Estimated by a model fitted to DFT

| Formula | Method | Remark | Result |
|---|---|---|---|
| BaCO3(100) on Li2S(111) | ML-predicted r2SCAN+rVV10 | - | work of separation (WoS) 0.5 J m-2 |
| Cu2CdGeSe4(001) on Mg3NF3(100) | ML-predicted r2SCAN+rVV10 | - | work of separation (WoS) 0.7 J m-2 |
| V3Ge(110) on Lu2Si2O7(010) | ML-predicted r2SCAN+rVV10 | this method failed a lab check: work of separation | work of separation (WoS) 2.1 J m-2 |
| N-terminated TaN(11−21) (ε-TaN type) with a Pt3Sn(111) overlayer | ML-predicted r2SCAN+rVV10 | this method has passed no lab check, and failed one on pairs that react | interfacial cleavage energy 2.5 J m-2 |